These calculated values have been blurred a little, so none is exact

## diamond cubic silicon (Fd-3m, no. 227), substitutional Pt atom paired with a F interstitial (Pt_Si–F_i)
approximate DFT-HSE06 results
transition level above valence band (0/-1): 1.01 eV

## θ-alumina, Hf substituting for Al paired with N substituting for O (Hf_Al–N_O)
approximate DFT-HSE06 results
transition level above valence band (0/-1): 5.57 eV

## hafnium oxide (HfO2) (Pca21, no. 29), Sr substituting for Hf (Sr_Hf)
approximate DFT-HSE06 results
remark: the host may rearrange around Sr_Hf(+1)
transition level below conduction band (+1/0): 5.63 eV

## hexagonal gallium nitride, P substituting for N paired with Sn substituting for Ga (P_N–Sn_Ga)
approximate DFT-HSE06 results
binding energy (positive if they attract) (Fermi level at the conduction band's bottom): -0.24 eV

## monoclinic gallium oxide, Al substituting for Ga paired with In substituting for Ga (Al_Ga–In_Ga)
approximate DFT-HSE06 results
binding energy (positive if they attract) (Fermi level at the host's own trapped hole's level): 0.25 eV

## HfZrO4 (Pc), Sc on Hf's site next to Si on Hf's site, an ordered alloy
approximate DFT-HSE06 results
remark: some electrons of Sc_Hf–Si_Hf(-2) may be the host's own; some electrons of Sc_Hf–Si_Hf(-3) may be the host's own
transition level above valence band (-2/-3): 5.1 eV

## 4H-silicon carbide (P63mc, no. 186), Al substituting for Si paired with interstitial C (Al_Si–C_i)
approximate DFT-HSE06 results
binding energy (positive if they attract) (Al_Si(-1) + C_i(-1) → Al_Si–C_i(-2)): 0.24 eV

## w-aluminum nitride, Si substituting for Al paired with interstitial N (Si_Al–N_i)
approximate DFT-HSE06 results
remark: the host may rearrange around Si_Al–N_i(-2)
binding energy (positive if they attract) (Si_Al(+1) + N_i(-3) → Si_Al–N_i(-2)): 2.01 eV